Estimates for ideal, clean interfaces

Formula & Theory & Work of separation [J/m²] \\
\hline
Pm-3m FeRh(100) on I41/amd Sn(110) & ML-predicted r2SCAN+rVV10 & 2.81 \\
tetragonal Ta2B(101) on an anti-ThCr2Si2-type Gd2BiO2(103) substrate & ML-predicted r2SCAN+rVV10 & 2.69 \\